# Surrogate-model predictions for known or invented materials

Q: What does ML-r²SCAN give for CaBaIr4 [F-43m]?
A: The spin-orbit-corrected cohesive energy E$_{coh}$ is 5.31 eV atom⁻¹.

Q: What does ML-r²SCAN give for TaNbB [No. 62]?
A: The spin-orbit-corrected cohesive energy E$_{coh}$ is 7.31 eV atom⁻¹.

Q: What does ML-r²SCAN+rVV10 give for Rh4Sb3 [Pmma]?
A: The spin-orbit-corrected cohesive energy E$_{coh}$ is 4.72 eV atom⁻¹.

Q: What does ML-r²SCAN give for BaMg$_3$Pb$_9$ [No. 12]?
A: The spin-orbit-corrected cohesive energy E$_{coh}$ is 2.12 eV atom⁻¹.

Q: What does ML-r²SCAN give for La2Y12NbGa2Pt7 [P-6]?
A: The spin-orbit-corrected cohesive energy E$_{coh}$ is 5.27 eV atom⁻¹.

Task: estimate the ML-r²SCAN result for Sr(XeF2)5(AsF6)2 [Fmmm].
Answer: spin-orbit-corrected cohesive energy E$_{coh}$ 2.66 eV atom⁻¹

Q: What does ML-r²SCAN give for Ca$_2$YNi$_6$Zn$_9$ [No. 191]?
A: The spin-orbit-corrected cohesive energy E$_{coh}$ is 3.03 eV atom⁻¹.

Task: estimate the ML-r²SCAN result for ScAl$_3$B$_3$PIr$_3$W$_3$ [No. 107].
Answer: spin-orbit-corrected cohesive energy E$_{coh}$ 6.22 eV atom⁻¹

Q: What does ML-r²SCAN give for BaNb$_2$Pd$_{13}$Pt$_5$ [No. 107]?
A: The spin-orbit-corrected cohesive energy E$_{coh}$ is 4.87 eV atom⁻¹.

Task: estimate the ML-r²SCAN result for CuAsSe [P213].
Answer: spin-orbit-corrected cohesive energy E$_{coh}$ 3.16 eV atom⁻¹

Task: estimate the ML-r²SCAN+rVV10 result for Cs$_3$LaO$_3$ [No. 15].
Answer: spin-orbit-corrected cohesive energy E$_{coh}$ 4.24 eV atom⁻¹

Task: estimate the ML-r²SCAN result for Zn6In18Ga4SnGe3 [P-1].
Answer: spin-orbit-corrected cohesive energy E$_{coh}$ 2.27 eV atom⁻¹

Q: What does ML-r²SCAN+rVV10 give for BaV$_2$Bi$_2$Te$_3$O$_8$ [No. 31]?
A: The spin-orbit-corrected cohesive energy E$_{coh}$ is 4.66 eV atom⁻¹.

Task: estimate the ML-r²SCAN result for Au$_2$Pt$_3$Ge$_5$ [No. 72].
Answer: spin-orbit-corrected cohesive energy E$_{coh}$ 4.35 eV atom⁻¹

Task: estimate the ML-r²SCAN result for Hf$_{12}$AlFe$_{15}$Ir$_4$W$_2$ [No. 65].
Answer: spin-orbit-corrected cohesive energy E$_{coh}$ 5.84 eV atom⁻¹

Task: estimate the ML-r²SCAN result for Mo2ZrNi2Al5 [P4/mbm].
Answer: spin-orbit-corrected cohesive energy E$_{coh}$ 4.84 eV atom⁻¹

Q: What does ML-r²SCAN give for CaPd$_5$Ni$_2$ [No. 71]?
A: The spin-orbit-corrected cohesive energy E$_{coh}$ is 4.18 eV atom⁻¹.

Q: What does ML-r²SCAN give for Na$_3$GeIn$_3$O$_8$ [No. 166]?
A: The spin-orbit-corrected cohesive energy E$_{coh}$ is 4.27 eV atom⁻¹.

Task: estimate the ML-r²SCAN result for Dy$_3$Mg$_9$Hg$_8$ [No. 8].
Answer: spin-orbit-corrected cohesive energy E$_{coh}$ 2.07 eV atom⁻¹

Task: estimate the ML-r²SCAN result for Pr$_4$AlSbC$_2$ [No. 6].
Answer: spin-orbit-corrected cohesive energy E$_{coh}$ 5.22 eV atom⁻¹

Task: estimate the ML-r²SCAN result for MgTeO$_3$ [No. 4].
Answer: spin-orbit-corrected cohesive energy E$_{coh}$ 4.31 eV atom⁻¹

Q: What does ML-r²SCAN give for CaPd$_2$Pt [No. 166]?
A: The spin-orbit-corrected cohesive energy E$_{coh}$ is 4.52 eV atom⁻¹.

Q: What does ML-r²SCAN+rVV10 give for Rb$_2$CdSnH$_6$ [No. 148]?
A: The spin-orbit-corrected cohesive energy E$_{coh}$ is 2.17 eV atom⁻¹.

Task: estimate the ML-r²SCAN result for Sc$_6$RuAl [No. 139].
Answer: spin-orbit-corrected cohesive energy E$_{coh}$ 4.48 eV atom⁻¹

Q: What does ML-r²SCAN give for CaAgSn$_2$ [No. 63]?
A: The spin-orbit-corrected cohesive energy E$_{coh}$ is 3.13 eV atom⁻¹.

Task: estimate the ML-r²SCAN+rVV10 result for Ag$_2$AlS [No. 166].
Answer: spin-orbit-corrected cohesive energy E$_{coh}$ 3.57 eV atom⁻¹

Q: What does ML-r²SCAN give for Lu6TaCo5 [Cmmm]?
A: The spin-orbit-corrected cohesive energy E$_{coh}$ is 4.72 eV atom⁻¹.

Task: estimate the ML-r²SCAN result for Sc$_8$Si$_3$Te$_4$Se [No. 166].
Answer: spin-orbit-corrected cohesive energy E$_{coh}$ 4.79 eV atom⁻¹

Task: estimate the ML-r²SCAN result for Mg$_2$PdPt$_3$Ge$_4$ [No. 115].
Answer: spin-orbit-corrected cohesive energy E$_{coh}$ 4.29 eV atom⁻¹

Q: What does ML-r²SCAN give for Mo$_2$Pd$_9$Cu [No. 123]?
A: The spin-orbit-corrected cohesive energy E$_{coh}$ is 4.44 eV atom⁻¹.

Q: What does ML-r²SCAN+rVV10 give for Rb3InSc2 [Ibam]?
A: The spin-orbit-corrected cohesive energy E$_{coh}$ is 2.26 eV atom⁻¹.

Task: estimate the ML-r²SCAN result for CaZrPd$_6$ [No. 146].
Answer: spin-orbit-corrected cohesive energy E$_{coh}$ 4.73 eV atom⁻¹